Properties predicted by machine learning for materials that may not exist (not simulated directly):

SrPd4Ir2 (I4/mmm) was studied in ML-r²SCAN, where its elastic constant C11 equals 238 GPa.
the junction between Cd0.625Zn0.375Se and Ga0.5In0.5As, coherently strained to (001)-oriented In0.375Ga0.625As was studied in ML-HSE06 + SOC, where its predicted Eg(Zn0.375Cd0.625Se) equals 1.58 eV.
Within ML-r2SCAN + SOC, Se2Br (Pnma) is found to have a spin splitting of the conduction band of 0.0 meV.
Sr5Ta4O15 (P-3m1) was studied in ML-r2SCAN shifted to the HSE06 gap, where its birefringence value (Δn) at λ = 589 nm equals 0.073.